HfW₂/CdTe (001) interface by ML-r²SCAN -> interface energy 0.98 J/m²
Ba₃ZnAs₂O₉ (space group P6₃/mmc), As/Zn site exchange, charge: 0 by ML-r²SCAN -> energy to exchange two nearby atoms 2.74 eV
MgIn₂SnP₄ (magnesium indium tin phosphide) (space group I-4), (103) surface plane by ML-r2SCAN+rVV10 -> surface energy 0.98 J/m2
CsCuMoS4 (space group I-4) by ML-r²SCAN -> formation energy -0.82 eV/atom
NaMg₂F₅ (sodium magnesium fluoride) (space group Cmcm) by ML-HSE06 -> estimated band gap 8.90 eV
C₁₄H₁₂CuN₄O₄ (space group C2/c) by ML-HSE06 -> estimated band gap 3.75 eV
cubic ZnSe (110)/β-PbF₂ (111) stack by ML-r2SCAN+rVV10 with HSE06 band edges -> valence offset (film less substrate) 2.37 eV
amorphous La-doped SiO2 (17 cation % La) by ML-r²SCAN (remark: a learned potential made the glass) -> estimated gap with tail states 4.55 eV
TiPtSi (titanium platinum silicide) (space group F-43m), (111) surface plane by ML-r²SCAN -> surface energy 1.97 J/m2
Cd₃CoSe₄ (cadmium cobalt selenide) (space group Pmma), (001) surface plane by an ML model of the study of adsorption in HSE06 (starting from r2SCAN's structures) -> adsorption energy of H by HSE06 1.05 eV
GdMnTlIn (space group P-4m2) by ML-r2SCAN, quasi-harmonic to first order -> mean linear thermal expansion at 300 K by r2SCAN 17.8 10⁻⁶/K
BaMgSnBr₆ (barium magnesium tin bromide) (space group P-31c) by ML-r2SCAN+rVV10 -> estimated band gap 3.58 eV
intermetallic Ba₃Sr₈Ca₃Ni (space group Pmma) by ML-r²SCAN -> bulk modulus 12.2 GPa
amorphous Zn51In30Sn19 oxide by ML-r²SCAN (remark: a learned potential made the glass) -> static dielectric constant 14.8
Ca9ZnFe2Se12 (space group P-43m) by ML-r2SCAN+rVV10 -> bulk modulus 46.9 GPa
ErAuS2 (space group R-3m) by ML-HSE06 (remark: 4f levels left out) -> estimated band gap 2.87 eV